Formula & Space group & Theory & h⁺ polaron binding energy [meV] \\
\hline
KSmSiS4 & P2_12_12_1 & ML-r2SCAN+rVV10 and r2SCAN & 109 \\
Zr3Rh4Te4 & I-42m & ML-r²SCAN & 9 \\
MgBeZn2Se2S2 & R3 & ML-r2SCAN+rVV10 and r2SCAN & 51 \\
As & P3_121 & ML-r2SCAN+rVV10 and r2SCAN & 1.1 \\
Ag2TlAlS4 & I-4 & ML-r²SCAN & 32 \\
MgZnS2 & R3m & ML-r2SCAN+rVV10 and r2SCAN & 71 \\
Lu5S3I5O2 & P1 & ML-r2SCAN+rVV10 and r2SCAN & 76 \\
C9H6IN & P21/c & ML-r2SCAN+rVV10 and r2SCAN & 60 \\
CeTl2W9Se3S16 & P-1 & ML-r2SCAN+rVV10 and r2SCAN & 12 \\
PbZrS3 & Pnma & ML-r²SCAN & 50 \\
KCa12SbTe4Se10 & Pban & ML-r2SCAN+rVV10 and r2SCAN & 61 \\
SiN2O7 & P6_3/m & ML-r²SCAN & 448 \\
Rb4Hf5O12 & P-3m1 & ML-r²SCAN & 310 \\
InLu3As4 & P-43m & ML-r²SCAN & 14 \\
Ag2SnTe2S & Cmc2_1 & ML-r2SCAN+rVV10 and r2SCAN & 7 \\
Mg3BeSiO6 & Pmn2_1 & ML-r²SCAN & 493 \\
MgAl2Te4 & P2_1/c & ML-r2SCAN+rVV10 and r2SCAN & 32 \\
Pr3ScO6 & Cmc2_1 & ML-r²SCAN & 311 \\
Ag2InDySe4 & I-4 & ML-r²SCAN & 28 \\
LiSn2N3 & Cmc2_1 & ML-r²SCAN & 99 \\
RbCu3Se2 & P2_1/m & ML-r²SCAN & 29 \\
SrSe2S & P-42_1m & ML-r2SCAN+rVV10 and r2SCAN & 50 \\
CuScO2Br & P4mm & ML-r²SCAN & 113 \\
CaYInSb2Se & Cmcm & ML-r2SCAN+rVV10 and r2SCAN & 14 \\
AlCoSi3Ge & P2_12_12_1 & ML-r²SCAN & 6 \\
MgThN2 & I41/amd & ML-r²SCAN & 124 \\
Ge2TeS6 & C2/m & ML-r2SCAN+rVV10 and r2SCAN & 52 \\
PaPuO6 & I4/m & ML-r²SCAN & 191 \\
MgZrN2 & Pnma & ML-r²SCAN & 98 \\
Zn3Al2S6 & R3 & ML-r2SCAN+rVV10 and r2SCAN & 86 \\
Rb2Be2NiBi4Se10 & P-1 & ML-r²SCAN & 39 \\
Cu2ZnSiTe3S & Cm & ML-r2SCAN+rVV10 and r2SCAN & 8 \\